# Properties predicted by machine learning (not simulated directly)

* Zr3Cu5 (Cmce): ML-DFT (r2SCAN) Drude plasma frequency 2.71 eV
* Mg7Nb14Cu2Ru21Pt3 (P4mm): ML-DFT (r2SCAN) Drude plasma frequency 2.63 eV
* Ni4PtCu4 (I4/mmm): ML-DFT (r2SCAN) Drude plasma frequency 5.07 eV
* La4Be15Co3Ni9Ag6 (Cmmm): ML-DFT (r2SCAN) Drude plasma frequency 3.04 eV